Output of a DFT surrogate for known or invented materials.

Crystal	Symmetry	Functional	Estimated bandgap energy [eV]
ZrCuSb	#10	ML-r²SCAN	0.00
YRuF6	#84	ML-r²SCAN	0.88
Bi2MgS4	#12	ML-r²SCAN	1.90
Pd3Si	#62	ML-r²SCAN	0.00
GaSi2Ni2PtRh3	#187	ML-r²SCAN	0.00
Na2Te4O9	P-1	ML-r²SCAN+rVV10	3.39
K2RbS18	Cm	ML-r²SCAN+rVV10	1.34
TaCuGa2	#123	ML-r²SCAN	0.00